Surrogate-model predictions

Q: What does ML-estimated r2SCAN+rVV10 give for R3m NiS(11-20) on I41/amd TiO2(112) (remark: this method failed a lab check: work of separation)?
A: The interfacial work of separation is 0.3 J/m^2.